Estimates, from a fitted model

ML-estimated band gap [eV]:
Se0.93Au0.07: 1.45
yttrium holmium sodium oxide (Y1.84Ho0.16Na0.3O2.92): 5.96
Cu2S4Si0.58Sn0.42Zn: 2.14
europium yttrium copper sulfide (EuYCuS3): 1.93
cobalt rhenium oxide (Co2Re2O7): 0.69
GaAs0.92Sb0.08: 1.17
niobium tungsten oxide (Nb0.11W0.89O3): 2.88
Ca0.15F2Pb0.85 [Pnma]: 5.32
lead barium selenide (Pb0.97Ba0.03Se): 0.26
GaAs0.85Bi0.15: 0.60
BiBr0.21Cl0.79O: 3.07
indium lanthanum vanadium oxide (In0.998La0.002VO4): 3.30
Cu3NaZr2O6: 3.26
Ca2P6O17: 7.94
PtN4S2I2 [C2/c]: 1.78
Sr2Ni(AsO4)2: 3.85